In$_{0.25}$Al$_{0.4375}$Ga$_{0.3125}$N/Al$_{0.375}$Ga$_{0.625}$N heterojunction, coherently strained to (10$\bar{1}$0)-oriented GaN by ML-HSE06 with spin–orbit coupling (remark: this method failed a lab check) => electron barrier from the first layer into the second 0.56 eV
In0.625Ga0.375As0.625P0.375/Zn0.3125Cd0.6875Se on In0.125Ga0.875As(001) by ML-HSE06 with spin–orbit coupling (remark: this method failed a lab check) => electron barrier from the first layer into the second -0.11 eV
Si$_{0.125}$Ge$_{0.875}$/Zn$_{0.25}$Mg$_{0.75}$S$_{0.375}$Se$_{0.625}$ heterojunction, coherently strained to (001)-oriented Zn$_{0.75}$Cd$_{0.25}$Se by ML-HSE06 with spin–orbit coupling (remark: this method failed a lab check) => electron barrier from the first layer into the second 0.37 eV
GaAs/In0.5625Ga0.4375As on GaAs(110) by ML-HSE06 with spin–orbit coupling (remark: this method failed a lab check) => electron barrier from the first layer into the second -0.33 eV
In0.4375Ga0.5625As0.9375Sb0.0625/In0.25Al0.75As on In0.875Al0.125As(001) by ML-HSE06 with spin–orbit coupling (remark: this method failed a lab check) => electron barrier from the first layer into the second 0.86 eV
Si0.25Ge0.75/Si0.875Sn0.125 on Si0.75Ge0.25(001) by ML-HSE06 with spin–orbit coupling (remark: this method failed a lab check) => electron barrier from the first layer into the second -0.30 eV
In$_{0.125}$Ga$_{0.875}$As$_{0.8125}$P$_{0.1875}$/Ge heterojunction, coherently strained to (110)-oriented GaAs by ML-HSE06 with spin–orbit coupling (remark: this method failed a lab check) => electron barrier from the first layer into the second 0.00 eV
ZnO/In0.1875Al0.6875Ga0.125N on GaN(0001) by ML-HSE06 with spin–orbit coupling (remark: this method failed a lab check) => electron barrier from the first layer into the second 0.61 eV
Ge/In$_{0.25}$Ga$_{0.75}$As heterojunction, coherently strained to (001)-oriented GaP by ML-HSE06 with spin–orbit coupling (remark: this method failed a lab check) => electron barrier from the first layer into the second -0.10 eV
AlAs/In$_{0.5}$Al$_{0.5}$As$_{0.6875}$P$_{0.3125}$ heterojunction, coherently strained to (001)-oriented AlAs$_{0.1875}$P$_{0.8125}$ by ML-HSE06 with spin–orbit coupling (remark: this method failed a lab check) => electron barrier from the first layer into the second 0.08 eV
InAs/In$_{0.875}$Ga$_{0.125}$P heterojunction, coherently strained to (001)-oriented InP by ML-HSE06 with spin–orbit coupling (remark: this method failed a lab check) => electron barrier from the first layer into the second 0.50 eV
ZnS$_{0.0625}$Te$_{0.9375}$/InAs$_{0.5}$P$_{0.5}$ heterojunction, coherently strained to (110)-oriented GaAs$_{0.125}$Sb$_{0.875}$ by ML-HSE06 with spin–orbit coupling (remark: this method failed a lab check) => electron barrier from the first layer into the second -1.30 eV
In$_{0.1875}$Al$_{0.0625}$Ga$_{0.75}$As/AlAs$_{0.3125}$P$_{0.6875}$ heterojunction, coherently strained to (110)-oriented GaAs by ML-HSE06 with spin–orbit coupling (remark: this method failed a lab check) => electron barrier from the first layer into the second -0.02 eV
Al0.125Ga0.875N/Mg0.375Zn0.625O on ZnO(10−10) by ML-HSE06 with spin–orbit coupling (remark: this method failed a lab check) => electron barrier from the first layer into the second 0.05 eV
ZnS$_{0.5625}$Te$_{0.4375}$/Al$_{0.375}$Ga$_{0.625}$P heterojunction, coherently strained to (001)-oriented GaAs by ML-HSE06 with spin–orbit coupling (remark: this method failed a lab check) => electron barrier from the first layer into the second -0.37 eV
CdS0.9375Te0.0625/GaAs0.75Sb0.25 on GaAs0.75P0.25(001) by ML-HSE06 with spin–orbit coupling (remark: this method failed a lab check) => electron barrier from the first layer into the second 0.64 eV
In$_{0.25}$Ga$_{0.75}$As/AlAs$_{0.125}$P$_{0.875}$ heterojunction, coherently strained to (001)-oriented In$_{0.375}$Al$_{0.625}$As by ML-HSE06 with spin–orbit coupling (remark: this method failed a lab check) => electron barrier from the first layer into the second 0.15 eV
Si$_{0.25}$Ge$_{0.71875}$Sn$_{0.03125}$/GaAs heterojunction, coherently strained to (110)-oriented GaAs by ML-HSE06 with spin–orbit coupling (remark: this method failed a lab check) => electron barrier from the first layer into the second 0.02 eV
In0.625Al0.375As0.6875Sb0.3125/MgSe0.125Te0.875 on GaSb(001) by ML-HSE06 with spin–orbit coupling (remark: this method failed a lab check) => electron barrier from the first layer into the second 1.13 eV
GaSb/In$_{0.8125}$Ga$_{0.1875}$P heterojunction, coherently strained to (001)-oriented InAs by ML-HSE06 with spin–orbit coupling (remark: this method failed a lab check) => electron barrier from the first layer into the second -0.47 eV
In0.25Al0.125Ga0.625As/AlP on In0.375Al0.625As(001) by ML-HSE06 with spin–orbit coupling (remark: this method failed a lab check) => electron barrier from the first layer into the second -0.04 eV
GaP0.375Sb0.625/In0.5Al0.5As on In0.125Al0.875Sb(001) by ML-HSE06 with spin–orbit coupling (remark: this method failed a lab check) => electron barrier from the first layer into the second 0.03 eV
Ge/In$_{0.5}$Al$_{0.5}$As heterojunction, coherently strained to (110)-oriented GaAs by ML-HSE06 with spin–orbit coupling (remark: this method failed a lab check) => electron barrier from the first layer into the second 0.04 eV
In0.0625Al0.3125Ga0.625N/In0.25Al0.75N on GaN(0001) by ML-HSE06 with spin–orbit coupling (remark: this method failed a lab check) => electron barrier from the first layer into the second -0.10 eV
Al$_{0.5}$Ga$_{0.5}$As$_{0.75}$Sb$_{0.25}$/In$_{0.125}$Al$_{0.875}$As heterojunction, coherently strained to (001)-oriented In$_{0.375}$Al$_{0.625}$As by ML-HSE06 with spin–orbit coupling (remark: this method failed a lab check) => electron barrier from the first layer into the second -0.15 eV
In0.625Ga0.375As0.9375Sb0.0625/In0.375Al0.625As0.4375Sb0.5625 on GaSb(001) by ML-HSE06 with spin–orbit coupling (remark: this method failed a lab check) => electron barrier from the first layer into the second 1.04 eV
ZnTe/InAs0.375P0.625 on GaSb(110) by ML-HSE06 with spin–orbit coupling (remark: this method failed a lab check) => electron barrier from the first layer into the second -1.42 eV
Cd0.375Mg0.625Se0.0625O0.9375/CdS0.0625Te0.9375 on MgS0.0625Te0.9375(110) by ML-HSE06 with spin–orbit coupling (remark: this method failed a lab check) => electron barrier from the first layer into the second 0.62 eV
In$_{0.0625}$Al$_{0.9375}$As$_{0.25}$Sb$_{0.75}$/In$_{0.1875}$Al$_{0.8125}$Sb heterojunction, coherently strained to (001)-oriented In$_{0.1875}$Al$_{0.8125}$Sb by ML-HSE06 with spin–orbit coupling (remark: this method failed a lab check) => electron barrier from the first layer into the second 0.30 eV
Al$_{0.875}$Ga$_{0.125}$As/AlP heterojunction, coherently strained to (110)-oriented In$_{0.375}$Al$_{0.3125}$Ga$_{0.3125}$P by ML-HSE06 with spin–orbit coupling (remark: this method failed a lab check) => electron barrier from the first layer into the second -0.27 eV
Si$_{0.9375}$Sn$_{0.0625}$/Si$_{0.71875}$Ge$_{0.28125}$ heterojunction, coherently strained to (001)-oriented Si$_{0.25}$Ge$_{0.75}$ by ML-HSE06 with spin–orbit coupling (remark: this method failed a lab check) => electron barrier from the first layer into the second 0.09 eV
Hg$_{0.375}$Cd$_{0.625}$S/In$_{0.0625}$Al$_{0.625}$Ga$_{0.3125}$As heterojunction, coherently strained to (001)-oriented InAs by ML-HSE06 with spin–orbit coupling (remark: this method failed a lab check) => electron barrier from the first layer into the second 0.92 eV